Machine-learning estimates, not calculations

{"compound": "LaPb3(110) [Pm-3m]/Sr3SiO(010) [Pnma]", "method": "ML-predicted r2SCAN+rVV10", "remark": "this method failed a lab check: work of separation", "work of separation [J/m²]": 1.35}
{"compound": "P63/mcm Ti5Si3(0001) on P6/mmm NdGa2(0001)", "method": "ML-predicted r2SCAN+rVV10", "work of separation [J/m²]": 3.3}
{"compound": "YSi2(10-10) [P6/mmm]/HfSiS(001) [P4/nmm]", "method": "ML-predicted r2SCAN+rVV10", "work of separation [J/m²]": 0.43}
{"compound": "Cmcm CaTi2O4(010) on Cmcm NiB(010)", "method": "ML-predicted r2SCAN+rVV10", "work of separation [J/m²]": 2.2}
{"compound": "Zr(0001) [P63/mmc]/LuPd(100) [Pm-3m]", "method": "ML-predicted r2SCAN+rVV10", "work of separation [J/m²]": 3.35}
{"compound": "Cu(001)/B-terminated aluminium diboride-structured YB2(0001)", "method": "ML-predicted r2SCAN+rVV10", "remark": "this method has passed no lab check, and failed one on pairs that react", "work of separation [J/m²]": 4.48}
{"compound": "Fm-3m Al(110) on P4mm PbTiO3(210)", "method": "ML-predicted r2SCAN+rVV10", "remark": "this method failed a lab check: work of separation", "work of separation [J/m²]": 1.53}
{"compound": "Fm-3m Pt(100) on Cmcm ZrSi(010)", "method": "ML-predicted r2SCAN+rVV10", "work of separation [J/m²]": 5.09}
{"compound": "C(0001) [P63/mmc]/Li3As(10-11) [P63/mmc]", "method": "ML-predicted r2SCAN+rVV10", "remark": "this method failed a lab check: work of separation", "work of separation [J/m²]": 0.46}
{"compound": "MoP2(010) [Cmc21]/ScSi(001) [Cmcm]", "method": "ML-predicted r2SCAN+rVV10", "work of separation [J/m²]": 1.95}
{"compound": "LaMg(110) [Pm-3m]/TaNi3(001) [Pmmn]", "method": "ML-predicted r2SCAN+rVV10", "work of separation [J/m²]": 3.38}
{"compound": "Mo2B(211) [I4/mcm]/KDyS2(10-14) [R-3m]", "method": "ML-predicted r2SCAN+rVV10", "remark": "this method failed a lab check: work of separation", "work of separation [J/m²]": 1.44}
{"compound": "Cr3Si(100) [Pm-3n]/BaTiO3(100) [P4mm]", "method": "ML-predicted r2SCAN+rVV10", "remark": "this method failed a lab check: work of separation", "work of separation [J/m²]": 2.26}
{"compound": "Sr2ZnN2(001) [I4/mmm]/NaHF2(11-20) [R-3m]", "method": "ML-predicted r2SCAN+rVV10", "work of separation [J/m²]": 0.51}
{"compound": "Ag(001) on CaMoO4(001) (scheelite structure)", "method": "ML-predicted r2SCAN+rVV10", "remark": "this method failed a lab check: a work of adhesion's change between two substrates", "work of separation [J/m²]": 0.54}
{"compound": "Hf(0001) [P63/mmc]/Ba2OTe(001) [P4/nmm]", "method": "ML-predicted r2SCAN+rVV10", "remark": "this method failed a lab check: work of separation", "work of separation [J/m²]": 0.92}
{"compound": "Ta2C(0001) [P-3m1]/SnF3(111) [Fm-3m]", "method": "ML-predicted r2SCAN+rVV10", "remark": "this method failed a lab check: work of separation", "work of separation [J/m²]": 1.71}
{"compound": "Tc(0001) [P63/mmc]/ScB2(11-20) [P6/mmm]", "method": "ML-predicted r2SCAN+rVV10", "work of separation [J/m²]": 4.72}
{"compound": "ThSe(100) [Fm-3m]/PdAs2(100) [Pa-3]", "method": "ML-predicted r2SCAN+rVV10", "work of separation [J/m²]": 2.25}
{"compound": "P42/mnm TiO2(110) on Pm-3m Na3OCl(110)", "method": "ML-predicted r2SCAN+rVV10", "work of separation [J/m²]": 0.68}
{"compound": "Pd7Se2(10-1) [P21/c]/Ba3SiO5(001) [I4/mcm]", "method": "ML-predicted r2SCAN+rVV10", "remark": "this method failed a lab check: work of separation", "work of separation [J/m²]": 1.04}
{"compound": "Cd(0001) on TaB(111) (CrB structure)", "method": "ML-predicted r2SCAN+rVV10", "remark": "this method has passed no lab check, and failed one on pairs that react", "work of separation [J/m²]": 2.08}
{"compound": "AgMg(110)/MnP-structured PtSi(210)", "method": "ML-predicted r2SCAN+rVV10", "remark": "this method has passed no lab check, and failed one on pairs that react", "work of separation [J/m²]": 2.14}
{"compound": "Cmcm Hf3AlN(010) on P4/mmm NbRu(111)", "method": "ML-predicted r2SCAN+rVV10", "work of separation [J/m²]": 4.56}
{"compound": "CuPd(110) on MoN-ended MoN(11−20) (δ-MoN structure)", "method": "ML-predicted r2SCAN+rVV10", "remark": "this method has passed no lab check, and failed one on pairs that react", "work of separation [J/m²]": 3.24}
{"compound": "ThNiSn(100) [F-43m]/FeF2(110) [P42/mnm]", "method": "ML-predicted r2SCAN+rVV10", "work of separation [J/m²]": 1.48}
{"compound": "Ag(100) [Fm-3m]/Ir3Si(001) [I4/mcm]", "method": "ML-predicted r2SCAN+rVV10", "work of separation [J/m²]": 3.05}
{"compound": "CoSn(10-10) [P6/mmm]/PaOBr3(10-1) [C2/m]", "method": "ML-predicted r2SCAN+rVV10", "remark": "this method failed a lab check: work of separation", "work of separation [J/m²]": 0.66}
{"compound": "Pm-3m ZrRh3(110) on F-43m GaP(110)", "method": "ML-predicted r2SCAN+rVV10", "remark": "this method failed a lab check: work of separation", "work of separation [J/m²]": 3.46}
{"compound": "AgScSe2(10-10) [P-3m1]/Bi2Te2Se(0001) [R-3m]", "method": "ML-predicted r2SCAN+rVV10", "work of separation [J/m²]": 0.28}
{"compound": "ScNiSb(110) [F-43m]/HfZrO4(101) [P-1] [baddeleyite (-101)]", "method": "ML-predicted r2SCAN+rVV10", "work of separation [J/m²]": 1.53}
{"compound": "R-3m RbTmO2(10-14) on P63/mmc WS2(0001)", "method": "ML-predicted r2SCAN+rVV10", "work of separation [J/m²]": 0.42}